Machine-learning estimates, not calculations

At the estimated r2SCAN+rVV10 level, Chevrel-phase Mo3Te4 (11-20) covered by β-Co (100) shows an interface separation energy of 1.59 J/m^2.
According to estimated r2SCAN+rVV10, cubic AgCl (110) covered by orthorhombic La2TiO5 (100) has an interface separation energy of 1.35 J/m^2.
According to estimated r2SCAN+rVV10, tetragonal Ta2Se (001) covered by orthorhombic Pd7Se4 (100) has an interface separation energy of 0.9 J/m^2.
At the estimated r2SCAN+rVV10 level, tetragonal CoSn2 (100) covered by α-Ta (110) shows an interface separation energy of 2.79 J/m^2.
At the estimated r2SCAN+rVV10 level, ilmenite-type CaSnO3 (10-14) covered by face-centered cubic Pt (100) (remark: this method failed a lab check: work of separation) shows an interface separation energy of 1.71 J/m^2.
At the estimated r2SCAN+rVV10 level, Fm-3m LaH2(110) on P63/mmc InGaO3(11-20) (remark: this method failed a lab check: work of separation) shows an interface separation energy of 2.39 J/m^2.
According to estimated r2SCAN+rVV10, Ce(111) on LiGaO2(010) (β-NaFeO2 structure) (remark: this method failed a lab check: a work of adhesion's change between two substrates) has a work of interfacial separation per unit area of 2.24 J/m^2.
At the estimated r2SCAN+rVV10 level, orthorhombic SrCaGe (001) covered by hexagonal Na3P (0001) shows an interface separation energy of 0.87 J/m^2.
According to estimated r2SCAN+rVV10, P-62m TaN(11-20) on I41/amd YSi2(001) has an interface separation energy of 1.77 J/m^2.
At the estimated r2SCAN+rVV10 level, cubic CuI (110) covered by α-Ta (110) (remark: this method failed a lab check: work of separation) shows an interface separation energy of 1.99 J/m^2.
According to estimated r2SCAN+rVV10, hexagonal Mg (0001) covered by face-centered cubic Pd (100) has an interface separation energy of 3.9 J/m^2.
According to estimated r2SCAN+rVV10, monoclinic MnPS3 (001) covered by cubic YPd3 (110) (remark: this method failed a lab check: work of separation) has an interface separation energy of 1.33 J/m^2.